According to ML-HSE06 hybrid DFT, Na2V(CN)4·3H2O [P-1] has a predicted electronic band gap of 3.4 eV.

According to ML-r2SCAN meta-GGA, MoScGe6 [Fm-3m] has a shear modulus μ of 47 GPa.

At the ML-r²SCAN+rVV10 level, LaPtY(1 1 2) surface [Pnma] shows an E_surf of 1.2 J m-2.

According to ML-HSE06 hybrid DFT, Cr on In's site in Ag2InAlSe4 [I-4] (remark: further charges may be stable) has a (+1/0) CTL above the VBM of 0.1 eV.

According to ML-r2SCAN meta-GGA, Ga8In4Y(0 0 1) surface [I4/mmm] has a WF of 4.2 eV.

According to ML-r²SCAN+U+rVV10 and HSE06, MnCs4Br6 [R-3c] has a static k value of 6.1.

According to ML-r2SCAN meta-GGA, Pd5AlGe [C2/m] has a predicted electronic band gap of 0.0 eV.

According to ML-r²SCAN with HSE06 band edges, the point defect S(P) in BaP10 [Cmc2_1] (remark: further charges may be stable) has a (+1/0) CTL above the VBM of 1.3 eV.

At the ML-r2SCAN meta-GGA level, Hf3Ti4Mn4Ga2C3 [P-6] shows an electron-phonon resistivity at 300 K of 91 micro-ohm cm.

According to ML-r2SCAN meta-GGA, Pd4SnZn5Mn5 [I4/mmm] has a predicted electronic band gap of 0.0 eV.

At the ML-r2SCAN meta-GGA level, the HfPd3/CdS(000-1) metal-semiconductor junction shows an energy per unit interface area of 0.9 J m-2.

At the ML-r2SCAN meta-GGA level, the neutral point defect V(Mg) in Sc2Mg4Am2CaN [R3m] (Mg-rich) shows a defect formation enthalpy ΔH_f of 1.1 eV.

According to ML-r²SCAN+rVV10 with HSE06 band edges, Hf(0001) bonded to Sr-terminated orthorhombic perovskite-type SrHfO3(010) has a Schottky barrier Φ_n of 1.2 eV.

At the ML-HSE06 hybrid DFT level, amorphous Sb47La33Y13Ti7 oxynitride with 31% N (remark: a learned potential made the glass) shows a predicted bandgap with tail states of 3.1 eV.

At the ML-r²SCAN+rVV10 level, Pm-3m YAg(111) on P-3m1 Ta2C(01-11) (remark: this method failed a lab check) shows a work of interfacial separation of 2.7 J m-2.

According to ML-r²SCAN+U+rVV10, MnTl2K2Cl6 [C2/m] has a heat of formation of -1.7 eV per atom.

According to ML-r²SCAN+rVV10, a (10-10) slab of cadmium sulfide (CdS) [P3_221] (from the bulk band edges) has an ionisation energy of 6.3 eV.

According to ML-r²SCAN with HSE06 band edges, the point defect Si(N) in Li8N2Se [I4_1md] (in the growth that favours it most) (remark: further charges may be stable) has a formation energy with the Fermi level at midgap of 4.3 eV.

At the ML-r2SCAN meta-GGA level, the neutral point defect V(Zr) in ZrSc2As2 [Immm] (Zr-rich) shows a defect formation enthalpy ΔH_f of 1.8 eV.

According to ML-HSE06 hybrid DFT, La20H24C10S3N6O6 [P3] has a predicted electronic band gap of 2.3 eV.

At the ML-r²SCAN+rVV10 level, amorphous Ta53Bi44Ge3 oxide (remark: a learned potential made the glass) shows a Young's modulus of 69 GPa.

According to ML-r2SCAN meta-GGA, Sm4Mn2Ga12IrPd3 [P-1] has an ω_p of 2.4 eV.

At the ML-r2SCAN meta-GGA level, the dilute limit of Si doping in niobium (Nb) [P6/mmm] shows an enthalpy of solution from the pure element of -1.2 eV.

At the ML-TASK level, Sc15Tl4Cd2AsS28 [P-1] shows a predicted electronic band gap of 1.5 eV.

According to ML-HSE06 hybrid DFT, the point defect In(H) in Mg(N3)2·6H2O [Fmmm] (remark: further charges may be stable) has a (+1/0) CTL above the VBM of 1.9 eV.

According to ML-r2SCAN meta-GGA, Pd3Sc(1 1 4) surface [I4/mmm] has a WF of 4.4 eV.

According to ML-r²SCAN with HSE06 band edges, LaRh3 on GaP(001) (remark: this method failed a lab check) has a Schottky barrier Φ_n of 1.2 eV.

According to ML-r²SCAN+rVV10, 2L-ZrTeS (remark: this method failed a lab check) has an interlayer separation energy of 0.28 J m-2.

According to ML-HSE06 hybrid DFT, Ru2FeNb2Sr3O12 [I-4m2] has a predicted electronic band gap of 0.3 eV.

According to ML-HSEsol, CaHgTe2 [R3m] has a static k value of 13.

At the ML-r2SCAN meta-GGA level, GaHf4Ge [I422] shows a bulk modulus of 135 GPa.

At the ML-r2SCAN meta-GGA level, Zn4GaAl7 [P-3m1] shows an electron-phonon resistivity at 300 K of 5 micro-ohm cm.